# Surrogate-model predictions for known or invented materials

Crystal, Method, Remark, Material density [g/cm3]
glassy zirconium titanium niobium oxide (Zr0.58Ti0.34Nb0.08O2.04), ML-r2SCAN+rVV10, a learned potential made the glass, 4.96
"melt-quenched amorphous Fe-B-Ti (30 at.% B and 5 at.% Ti, balance Fe)", ML-r²SCAN, a learned potential made the glass, 6.96